Calculated results with some random noise added

## wurtzite AlN, Mg_Al substitution next to an O atom occupying a N site
approximate HSE06 results
thermodynamic +1/0 level above the valence band: -0.1 eV